# Machine-learning estimates for known or invented materials

ML-r2SCAN+rVV10 run on Zr2NiSiP [P63/mmc] finished: DFT+SOC formation energy = -1.16 eV per atom
ML-r2SCAN+rVV10 run on C8H6F3IO6Se [#2] finished: m_h* (DOS) = 8.3 m₀
ML-r²SCAN run on La3Al9Ga32Pd12 [#5] finished: longitudinal wave speed c_L = 4.76 km/s
ML-HSE run on Gd2Si2O7 [#2] finished: predicted smallest valence-to-conduction band separation at the same k-point = 6.33 eV